Surrogate-model predictions

[estimated r²SCAN+rVV10] VNi3(101) [I4/mmm]/SiGe(110) [F-43m] (remark: this method failed a lab check: work of separation): work of separation = 4.5 J/m2
[estimated r²SCAN+rVV10] Fm-3m YH2(110) on F-43m InAs(110) (remark: this method failed a lab check: work of separation): work of separation = 1.24 J/m2
[estimated r²SCAN+rVV10] TaNi2(110) [I4/mmm]/Y3Ge4(001) [Cmcm]: work of separation = 2.9 J/m2
[estimated r²SCAN+rVV10] B13C2(01-12) [R-3m]/ZrO2(110) [Fm-3m] (remark: this method failed a lab check: work of separation): work of separation = 3.16 J/m2